formula; theory; Wad (unrelaxed) [J m-2]
Cu(111)/single-layer MoSi2N4; ML-r2SCAN+rVV10; 0.44
TiN(100)/single-layer ZrNCl; ML-r2SCAN+rVV10; 0.80
VTe2/single-layer BiOBr; ML-r2SCAN+rVV10; 0.23
monolayer ZrS2 on Td-MoTe2; ML-r2SCAN+rVV10; 0.27
NiSi2(111)/single-layer MoSe2; ML-r2SCAN+rVV10; 0.39
Zn(0001)/single-layer ZrSe2; ML-r2SCAN+rVV10; 0.56
monolayer ZrS2 on IrTe2; ML-r2SCAN+rVV10; 0.28
monolayer Bi2Se3 on Pd(110); ML-r2SCAN+rVV10; 2.29
monolayer α-In2Se3 (tetrahedral In down) on Bi(01-12); ML-r2SCAN+rVV10; 0.28
monolayer PtTe2 on Mo(111); ML-r2SCAN+rVV10; 2.62
NiAl(110)/single-layer antimonene; ML-r2SCAN+rVV10; 1.08
monolayer ZrS2 on ZrSiTe; ML-r2SCAN+rVV10; 0.26
monolayer PdSe2 on Pt(110); ML-r2SCAN+rVV10; 2.01
monolayer PbI2 on Pb(111); ML-r2SCAN+rVV10; 0.25
Sn(101)/single-layer WSSe (Se side down); ML-r2SCAN+rVV10; 0.36
TaN(100)/single-layer HfSe2; ML-r2SCAN+rVV10; 1.52
Sn(100)/single-layer PtS2; ML-r2SCAN+rVV10; 0.49
monolayer WSi2N4 on TiS2; ML-r2SCAN+rVV10; 0.30
monolayer WS2 on Ag(111); ML-r2SCAN+rVV10; 0.63
VN(100)/single-layer ZrSe2; ML-r2SCAN+rVV10; 0.73
Fe(110)/single-layer PdS2; ML-r2SCAN+rVV10; 3.27
ZrTe2/single-layer phosphorene; ML-r2SCAN+rVV10; 0.28
VSe2/single-layer WSi2N4; ML-r2SCAN+rVV10; 0.31
TiC(100)/single-layer GaS; ML-r2SCAN+rVV10; 0.42
ZrC(100)/single-layer WSe2; ML-r2SCAN+rVV10; 0.49
PdTe2/single-layer BiOBr; ML-r2SCAN+rVV10; 0.22
CoSi2(110)/single-layer ZrS2; ML-r2SCAN+rVV10; 0.78
Ca2N/single-layer TiS3; ML-r2SCAN+rVV10; 2.91
Cu3Au(111)/single-layer PtSe2; ML-r2SCAN+rVV10; 1.06
Ag(100)/single-layer arsenene; ML-r2SCAN+rVV10; 0.82
Ni(111)/single-layer ZrSe2; ML-r2SCAN+rVV10; 1.33
monolayer SnS2 on Ti2CCl2; ML-r2SCAN+rVV10; 0.23